A fitted model's guesses for materials that may not exist (not simulated directly)

We ran ML-r2SCAN with HSE06 band edges on an indium substitutional on niobium in Ba2Nb2O7 in Cmc2_1, orthorhombic (growth conditions most conducive to defect formation) (remark: further charges may be stable) and found that its defect formation energy E^f for a mid-gap Fermi level is 0.8 eV.
We ran an ML model of a calculation of effective masses (r2SCAN on HSE06's structure, without spin-orbit coupling) on SrGe(PO4)2 in C2/m and found that its mean hole effective mass mh* is 2.1 m0.
When Mg19Al13Ir3Rh3 in Imma, orthorhombic is calculated with ML-r2SCAN, the predicted E_gap is 0.0 eV.
When the (10-10) surface of CaZnSi in P63/mmc is calculated with ML-r2SCAN, the vacuum work function is 2.7 eV.
When a-Al2O3 with a Sr3Nb overlayer, with 7 O/nm² at the interface is calculated with ML-r2SCAN (remark: a learned potential made the glass; this method failed a lab check), the gate electrode EWF is 3.1 eV.
When a-SiO2/(Ce,Sm)Ox/a-HfO2 (Ce:Sm = 75:25 in the interlayer) is calculated with ML-r2SCAN (remark: a learned potential made the glass; this method failed a lab check; the HfO2 is largely crystalline), the threshold voltage shift ΔVth is -0.48 V.
We ran ML-r2SCAN+rVV10 on BaAgScTe3 in P2_1/m, monoclinic (at T = 300 K) and found that its κ_lat without phonon-isotope scattering is 1.3 W/(m·K).
When the orthorhombic antimony trisulfide (100)/cubic cesium bromide (100) interface is calculated with ML-r2SCAN+rVV10 with HSE06 band edges, the valence band offset (Sb2S3 relative to CsBr) is 1.1 eV.
We ran ML-HSEsol on HgMgS2 in I-42d and found that its ε_inf is 5.2.
We ran ML-HSEsol on Ba2SnS4 in P2_1/m, monoclinic and found that its predicted E_gap is 3.1 eV.
We ran ML-r2SCAN, quasi-harmonic to first order on La10Mg2Zn7Ga in P4/mmm, tetragonal and found that its mean linear thermal expansion coefficient at 300 K from r2SCAN is 14 ppm/K.
When the CsCuS3 (111) surface in Cmce, orthorhombic is calculated with an ML model of the study of adsorption in HSE06 (starting from r2SCAN+rVV10's structures), the CO adsorption energy (HSE06) is -0.3 eV.